{"compound": "monoclinic TiNaO4", "space_group": "Cm", "method": "ML-r2SCAN+U", "minimum lattice thermal conductivity [W m-1 K-1]": 1.16}
{"compound": "hexagonal Nb3ScSe3", "space_group": "P63/m", "method": "ML-DFT-r2SCAN", "remark": "probably metallic, and in good metals electrons carry most of the heat", "minimum lattice thermal conductivity [W m-1 K-1]": 0.778}
{"compound": "tetragonal LaMn2Cu3", "space_group": "P4/mmm", "method": "ML-DFT-r2SCAN", "remark": "probably metallic, and in good metals electrons carry most of the heat", "minimum lattice thermal conductivity [W m-1 K-1]": 0.726}
{"compound": "trigonal ScTaVIn", "space_group": "P-3m1", "method": "ML-DFT-r2SCAN", "remark": "probably metallic, and in good metals electrons carry most of the heat", "minimum lattice thermal conductivity [W m-1 K-1]": 0.732}
{"compound": "Y2Zn2Fe3B6Ru2C", "space_group": "C2/m", "method": "ML-DFT-r2SCAN", "remark": "probably metallic, and in good metals electrons carry most of the heat", "minimum lattice thermal conductivity [W m-1 K-1]": 1.59}
{"compound": "tetragonal SnRu4Pt4", "space_group": "I4/mmm", "method": "ML-DFT-r2SCAN", "remark": "probably metallic, and in good metals electrons carry most of the heat", "minimum lattice thermal conductivity [W m-1 K-1]": 0.97}
{"compound": "tetragonal Hf3V2Zn3Ga4", "space_group": "I4mm", "method": "ML-DFT-r2SCAN", "remark": "probably metallic, and in good metals electrons carry most of the heat", "minimum lattice thermal conductivity [W m-1 K-1]": 0.92}
{"compound": "monoclinic InGaAl2O6", "space_group": "C2/m", "method": "ML-r2SCAN+rVV10", "minimum lattice thermal conductivity [W m-1 K-1]": 1.64}
{"compound": "Sc2VRu9", "space_group": "P4/mmm", "method": "ML-DFT-r2SCAN", "remark": "probably metallic, and in good metals electrons carry most of the heat", "minimum lattice thermal conductivity [W m-1 K-1]": 1.13}
{"compound": "ZnRh3Al2", "space_group": "P-3m1", "method": "ML-DFT-r2SCAN", "remark": "probably metallic, and in good metals electrons carry most of the heat", "minimum lattice thermal conductivity [W m-1 K-1]": 1.34}
{"compound": "monoclinic Ca2ZnSn", "space_group": "P21/m", "method": "ML-DFT-r2SCAN", "remark": "probably metallic, and in good metals electrons carry most of the heat", "minimum lattice thermal conductivity [W m-1 K-1]": 0.595}
{"compound": "orthorhombic Dy7PtI12", "space_group": "Pmn21", "method": "ML-r2SCAN+rVV10", "minimum lattice thermal conductivity [W m-1 K-1]": 0.283}
{"compound": "monoclinic Ba5Zr2", "space_group": "C2/c", "method": "ML-DFT-r2SCAN", "remark": "probably metallic, and in good metals electrons carry most of the heat", "minimum lattice thermal conductivity [W m-1 K-1]": 0.216}
{"compound": "orthorhombic CaYCo2Ga", "space_group": "Imm2", "method": "ML-DFT-r2SCAN", "remark": "probably metallic, and in good metals electrons carry most of the heat", "minimum lattice thermal conductivity [W m-1 K-1]": 0.747}
{"compound": "monoclinic Ba3Sn4P6", "space_group": "P21/m", "method": "ML-DFT-r2SCAN", "minimum lattice thermal conductivity [W m-1 K-1]": 0.519}
{"compound": "monoclinic BiCrSb3", "space_group": "P21/m", "method": "ML-r2SCAN+rVV10", "remark": "probably metallic, and in good metals electrons carry most of the heat", "minimum lattice thermal conductivity [W m-1 K-1]": 0.388}
{"compound": "Mg2SnS4", "space_group": "Pna21", "method": "ML-r2SCAN+rVV10", "minimum lattice thermal conductivity [W m-1 K-1]": 0.714}
{"compound": "BaGeS2", "space_group": "P21/c", "method": "ML-r2SCAN+rVV10", "minimum lattice thermal conductivity [W m-1 K-1]": 0.479}
{"compound": "hexagonal V4NiAuC2", "space_group": "P-6m2", "method": "ML-DFT-r2SCAN", "remark": "probably metallic, and in good metals electrons carry most of the heat", "minimum lattice thermal conductivity [W m-1 K-1]": 1.44}
{"compound": "Ba3Ge4P6", "space_group": "Pm", "method": "ML-DFT-r2SCAN", "minimum lattice thermal conductivity [W m-1 K-1]": 0.628}
{"compound": "tetragonal TaPdAl2", "space_group": "P4/mmm", "method": "ML-DFT-r2SCAN", "remark": "probably metallic, and in good metals electrons carry most of the heat", "minimum lattice thermal conductivity [W m-1 K-1]": 1.01}
{"compound": "trigonal Zr4In2CN", "space_group": "P-3m1", "method": "ML-DFT-r2SCAN", "remark": "probably metallic, and in good metals electrons carry most of the heat", "minimum lattice thermal conductivity [W m-1 K-1]": 1.03}
{"compound": "orthorhombic Ca2Ag2Ge", "space_group": "Fdd2", "method": "ML-DFT-r2SCAN", "remark": "probably metallic, and in good metals electrons carry most of the heat", "minimum lattice thermal conductivity [W m-1 K-1]": 0.532}
{"compound": "hexagonal ScV2Zn6", "space_group": "P6/mmm", "method": "ML-DFT-r2SCAN", "remark": "probably metallic, and in good metals electrons carry most of the heat", "minimum lattice thermal conductivity [W m-1 K-1]": 1.10}